Neural-network predictions for materials that may not exist (not first-principles results).

triclinic SnMg2P4 in P1, (001) face
functional: ML-DFT (r2SCAN)
E_surf: 0.58 J m⁻²

monoclinic Hf2La2O7 in C2/m, Ge substituting for Hf, under the most favorable growth conditions for the defect
functional: ML-r²SCAN with HSE06 band edges
remark: further charges may be stable
midgap formation energy: 0.70 eV

orthorhombic ZnSr2N in Pnma, (210) face
functional: ML-DFT (r2SCAN)
work function φ: 2.51 eV

cubic Ti3Al4O12 in I23, (111) face
functional: ML-DFT (r2SCAN)
ionisation energy: 7.34 eV

C7H11N3O2S in P-1, (001) surface, from the bulk band edges
functional: ML-hybrid DFT (HSE06)
ionisation energy: 6.01 eV

1L-MoSe2/titanium(11-20)
functional: ML-r²SCAN+rVV10 with HSE06 band edges
remark: this method failed a lab check
n-type barrier height: 1.02 eV

non-crystalline Al2O3-ZrO2-TiO2 (30.7 mol% Al2O3 and 17 mol% TiO2, balance ZrO2)
functional: ML-r²SCAN+rVV10
remark: a learned potential made the glass
elastic modulus: 143 GPa

rhombohedral Nb2Hg3O8 in R-3m
functional: ML-DFT (r2SCAN)
ε_inf: 4.54

hexagonal Li3As in P6_3/mmc, (10-10) face, from the bulk band edges
functional: ML-DFT (r2SCAN)
ionisation energy: 3.08 eV

tetragonal LiGaSnSb2WO12 in P-42_1m
functional: ML-DFT (r2SCAN)
bulk elastic modulus: 173 GPa

triclinic Nb2Sr2O7 in P-1, temperature: 300
functional: ML-DFT (r2SCAN)
isotopically pure average lattice thermal conductivity at 300 K (r2SCAN, BTE): 1.85 W/(m·K)

orthorhombic germanium monosulfide (100) contacted by β′-NbRu(110)
functional: ML-r²SCAN+rVV10 with HSE06 band edges
remark: this method failed a lab check
n-type barrier height: 0.66 eV